triclinic Zr2CN4 [P1]
functional: ML-r2SCAN
effective mass of electrons: 1.27 mₑ

tetragonal Rh4MgGe6 [I-42m]
functional: ML-PBEsol
shear modulus: 64 GPa

Pb(110) (Fm-3m)/PbZrO3(001) (Pbam)
functional: ML-r2SCAN+rVV10
remark: this method failed a lab check
work per unit area to separate the interface into two free surfaces: 0.65 J m⁻²

monolayer MoSSe (S side down) on Ru(10-10)
functional: ML-r2SCAN+rVV10 with HSE06 band edges
remark: this method failed a lab check
n-type Schottky barrier: 0.71 eV

CuAu4Si [P-1]
functional: ML-r2SCAN
predicted E_g: 0.00 eV

tetragonal Zn2AlNaK4Se14 [I-42m]
functional: ML-r2SCAN+rVV10
bulk modulus B_0: 24.1 GPa

Ge(111)–PdGa5 interface
functional: ML-r2SCAN with HSE06 band edges
remark: this method failed a lab check
n-type Schottky barrier: 0.69 eV

Ba0.5Pb0.5SnO3–KNbO3 heterointerface on a (001) SrTiO3 substrate
functional: an ML model of a dielectric-dependent hybrid + SOC
remark: this method failed a lab check
ΔE_c (KNbO3 relative to Ba0.5Pb0.5SnO3): -0.56 eV